1. AgSbP2Te6 [R-3, #148]: ML-r2SCAN+rVV10 (remark: without LO-TO splitting) top zone-centre optical mode 373 1/cm
2. Mo3O6(InO3)2 [P-3, #147]: ML-r²SCAN (remark: without LO-TO splitting) top zone-centre optical mode 1027 1/cm
3. Mg5GeSe3S4 [P-1, #2]: ML-r2SCAN+rVV10 (remark: without LO-TO splitting) top zone-centre optical mode 389 1/cm
4. La6Li23P (lanthanum lithium phosphide) [Fm-3m, #225]: ML-r²SCAN (remark: without LO-TO splitting) top zone-centre optical mode 414 1/cm
5. Sr2MnSbO6 [P21/m]: ML-r2SCAN+U (remark: without LO-TO splitting) top zone-centre optical mode 756 1/cm
6. HfFe2 [Fd-3m]: ML-r²SCAN (remark: without LO-TO splitting) top zone-centre optical mode 330 1/cm
7. YZn3AlTi3O12 [R-3, #148]: ML-HSE06 (remark: without LO-TO splitting) top zone-centre optical mode 781 1/cm
8. CaPm30PtN30 [R-3]: ML-r²SCAN (remark: without LO-TO splitting) top zone-centre optical mode 540 1/cm